According to ML-r²SCAN, BaSrDyNbO6 [Fm-3m, no. 225] has an energy separation between the two lowest conduction bands of 0.0 eV. According to ML-r2SCAN+rVV10, the hafnium lanthanum selenide HfLa3Se6 [C2/m, no. 12] has a Fermi-level density of states of 0.20 per eV per atom. According to ML-r2SCAN+U and HSE06, Sr2ZrPtSe2O12 [Cc, no. 9] has a below-bandgap Fresnel reflectance of 0.09. According to ML-r²SCAN, BaTi3Cd11GaMo [Cmcm] has an interband ε2 at 2 eV of 22.